Surrogate-model predictions

With surrogate HSE06, we obtain for the N interstitial with a single Cr interstitial as its nearest neighbour in 3C-SiC (remark: shallow levels aren't counted) a depth of the +1/0 level below the CBM of 0.36 eV. With ML-predicted HSE06, we obtain for a Li_i interstitial beside tungsten on the hafnium site in monoclinic HfO2 (remark: shallow levels aren't counted) a transition level above valence band (+2/+1) of 3.27 eV. Calculations on interstitially diffusing O [0] in zinc-blende GaAs with surrogate r2SCAN yield a long-range migration barrier of 1.82 eV. Calculations on N replacing an O atom paired with interstitial Cr in β-Ga2O3 with surrogate HSE06 yield a Fermi-level-dependent binding energy at the host's own trapped hole's level of -2.87 eV. Calculations on the P_N-V_N complex in wurtzite AlN with ML-estimated HSE06 yield a complex binding energy, P_N(0) + v_N(-2) → P_N–v_N(-2) of 0.92 eV. With ML-predicted HSE06, we obtain for a complex of a single Zn atom replacing Al and Sr occupying one Al site at nearest-neighbour separation in α-Al2O3 (remark: shallow levels aren't counted) a depth of the -1/-2 level below the CBM of 6.12 eV. With ML-HSE06, we obtain for Ga at a site normally held by O in the first coordination shell of an extra H atom between lattice sites in rutile GeO2 (P42/mnm) a complex binding energy with E_F at the valence band's top of -1.35 eV. Calculations on a vacancy of O next to interstitial Na in α-quartz SiO2 with ML-predicted HSE06 yield an energy lowering upon pairing, v_O(+2) + Na_i(+1) → v_O–Na_i(+3) of -1.63 eV.